rhombohedral Sn4Zn3K (space group R-3m, rhombohedral), (0001) slab / an ML model of the study of adsorption in HSE06+D4 (starting from r2SCAN's structures) / ΔE_H* (HSE06+D4): 0.2 eV
Fe3Os on amorphous SiO2 / ML-r2SCAN (remark: a learned potential made the glass; this method failed a lab check) / effective gate work function φ_m,eff: 4.3 eV
tetragonal PtGaZn2TaBa (space group P-4, tetragonal) / ML-r2SCAN / heat of formation: -0.4 eV per atom
Br3PSe4 (space group I-42m), I on Se's site, in the growth that favours it most / ML-r2SCAN with HSE06 band edges (remark: further charges may be stable) / defect formation energy with E_F halfway between the VBM and CBM: 1.6 eV
tetragonal Ni2ZrGe2 (space group P4/nmm, tetragonal), (001) slab / ML-r2SCAN / electron work function: 4.4 eV
C7H5BI2O3 (space group P21/c) / ML-r2SCAN+rVV10 / heat of formation: -0.4 eV per atom
P-3m1 SrMg2N2(10-11) on Pnma P2O5(100), fit 2 / ML-r2SCAN+rVV10 (remark: this method failed a lab check) / W_sep: 0.3 J/m^2
β-Al0.75In0.5Ga0.75O3/β-Al1.5Ga0.5O3 on β-Ga2O3(010) / an ML model of a dielectric-dependent hybrid + SOC (remark: this method failed a lab check) / conduction band offset of β-Al1.5Ga0.5O3 with respect to β-Al0.75In0.5Ga0.75O3: 1.5 eV
tetragonal Sn12In5MgCa2Ba2 (space group P-4m2, tetragonal) / ML-r2SCAN / incompressibility: 41 GPa
SrCu2AuTc4O12 (space group Immm) / ML-r2SCAN+U / incompressibility: 220 GPa
rhombohedral Ti2MnMgO6 (space group R-3, rhombohedral) / ML-r2SCAN+U / incompressibility: 163 GPa
Co(0001) bonded to ZnGa2O4(001) / ML-r2SCAN+rVV10 (remark: this method failed a lab check) / W_sep: 1.4 J/m^2